Estimated by a model fitted to DFT

surrogate HSE06 predicts that the Bi interstitial [+1] in BN (zinc-blende) has a migration energy of 2.63 eV. ML-HSE06 gives In at a site normally held by Ga adjacent to the V_P defect in zinc-blende GaP a binding energy of the -3 complex of 0.65 eV. ML-estimated HSE06 predicts that Hf_Y + V_Y complex [-2] in Y2O3 (Ia-3) (bixbyite) has an energy barrier for diffusion (excluding formation) of 3.19 eV. surrogate HSE06 predicts that a nearest-neighbor pair of chlorine at a carbon site and aluminum substituting for carbon in 4H-SiC has a binding energy for all-neutral constituents of 2.04 eV. estimated HSE06 predicts that the S-on-O substitution adjacent to Se on the O sublattice in α-quartz SiO2 has a fixed-charge binding energy (q = +1) of 0.73 eV. ML-HSE06 gives interstitial Cr next to interstitial Mn in zinc-blende SiGe (an ordered alloy) a charge-conserving binding energy for Cr_i(+1) + Mn_i(+1) → Cr_i–Mn_i(+2) of 0.41 eV. ML-predicted HSE06 gives an extra, interstitial potassium atom beside substitutional phosphorus on the oxygen sublattice in monoclinic HfO2 a pair binding energy at total charge +8 of -1.06 eV. estimated r2SCAN gives the -3 state of vacancy-mediated Mn_Ga (V_Ga partner) in wurtzite GaN a kinetic barrier to long-range diffusion of 2.13 eV. surrogate r2SCAN gives N migration by the interstitial mechanism in CdTe (F-43m) (zinc-blende, charge 0) an energy barrier for diffusion (excluding formation) of 0.79 eV. ML-estimated HSE06 gives the Ca_Hf-S_O pair in Hf0.5Zr0.5O2 in hafnia's polar orthorhombic form, with Hf and Zr in alternate (001) planes a binding energy (positive if they attract) (between neutral defects) of 3.14 eV. ML-predicted HSE06 predicts that a complex of a single Zr atom replacing Si and Sc on the Si sublattice at nearest-neighbour separation in beta-Si3N4 (P63/m) has a binding energy at E_F = the valence band's top of 0.34 eV. ML-estimated HSE06 predicts that Al on Mg's site next to Sn on Mg's site in rock-salt MgO has a neutral-state association energy of 0.76 eV. ML-estimated HSE06 gives substitutional In on the Al sublattice next to a Si atom occupying an Al site in 2H-AlN (remark: shallow levels aren't counted) a +1/-1 charge-state transition energy above the VBM of 5.34 eV. ML-HSE06 predicts that interstitial H next to interstitial Ni in C (Fd-3m) has a neutral binding energy of 1.41 eV. ML-predicted HSE06 predicts that substitutional Nb on the Ga sublattice diffusing with a Ga vacancy with charge -1 in GaSb (F-43m) (zinc-blende) has a migration barrier of 1.97 eV. estimated HSE06 gives Au migration by the interstitial mechanism in HfSiO4 (I41/amd) (zircon-type, charge 0) a diffusion barrier of 0.26 eV. surrogate HSE06 predicts that a complex of a Be_In substitution and a Re atom occupying a Zn site in crystalline InGaZnO4, with Ga and Zn ordered in rows (remark: shallow levels aren't counted) has a location of ε(+2/+1) above the valence band edge of 2.03 eV. surrogate HSE06 gives a complex of a chlorine interstitial and a Zn_i interstitial in B4 ZnO an equilibrium binding energy at the valence band's top of -0.78 eV. ML-estimated HSE gives a pair made of a Si vacancy and an interstitial vanadium atom in diamond cubic elemental silicon (remark: shallow levels aren't counted) a (+/0) defect level above the top of the valence band of 0.35 eV. ML-estimated HSE06 gives Sr occupying one Zr site adjacent to Sr occupying one Zr site in ZrSiO4 (I41/amd) (remark: shallow levels aren't counted) a transition level above valence band (0/-2) of 1.19 eV. ML-HSE06 gives the Te interstitial with charge +4 in Al2O3 (R-3c) (corundum) a rate-limiting migration barrier of 3.79 eV. estimated HSE06 gives Zn replacing a Si atom beside F replacing a N atom in Si2N2O (Cmc21) (remark: shallow levels aren't counted) a E(-2/-4) − E_VBM of 6.57 eV. surrogate r2SCAN predicts that interstitially diffusing Cu, q = +1 in Sc2O3 (Ia-3) (bixbyite) has an activation energy for migration of 0.78 eV. ML-r2SCAN gives the 0 state of Al on interstitial sites in zinc-blende GaAs a hopping barrier for long-range diffusion of 1.31 eV. surrogate HSE06 gives C on the O site next to an In atom occupying a Be site in wurtzite BeO an energy gain upon C_O(+4) + In_Be(+1) → C_O–In_Be(+5) of -1.53 eV. ML-predicted HSE06 predicts that the Mg-on-Zr substitution directly beside a single Ni interstitial in monoclinic ZrO2 has a complex binding energy, Mg_Zr(-2) + Ni_i(+2) → Mg_Zr–Ni_i(0) of 1.7 eV. ML-HSE06 predicts that the 1NN complex of one Cl atom in an interstitial position with a vacancy left by a missing O atom in hexagonal La2O3 (P-3m1) (remark: shallow levels aren't counted) has a 0/-1 level relative to the VBM of 4.47 eV. ML-HSE06 predicts that zirconium at a copper site beside sodium replacing a copper atom in cuprite Cu2O (remark: shallow levels aren't counted) has a 0/-1 ionization level above the VBM of 1.99 eV. estimated r2SCAN gives Mo on Ge moving with a neighbouring V_Ge carrying total charge -1 in germanium a migration energy of 1.23 eV. estimated HSE06 gives a nearest-neighbor pair of a fluorine interstitial and substitutional magnesium on the tin sublattice in rutile SnO2 a binding energy at E_F = the conduction band's bottom of -0.53 eV. surrogate HSE06 predicts that the nearest-neighbour configuration of a single Cu interstitial and the Sc-on-Zn substitution in zinc-blende ZnSe (F-43m) has a binding energy of the complex formed via Sc_Zn(+1) + Cu_i(+1) → Sc_Zn–Cu_i(+2) of -0.24 eV. ML-estimated HSE06 predicts that an extra, interstitial F atom beside a Ca_Mo substitution in bulk 2H-MoS2 (remark: shallow levels aren't counted) has a CBM-referenced depth of ε(-2/-3) of 0.28 eV.